Estimates for ideal, clean interfaces

Within ML-estimated r2SCAN+rVV10, I4/mmm VNi<sub>3</sub>(101)/P4<sub>2</sub>/mnm MgH<sub>2</sub>(110) (remark: this method failed a lab check: work of separation) is found to have a work of interfacial separation of 2.84 J m-2.
Within ML-estimated r2SCAN+rVV10, Fm-3m TbAs(100)/Pnma BaBr<sub>2</sub>(001) (remark: this method failed a lab check: work of separation) is found to have a work of interfacial separation of 0.48 J m-2.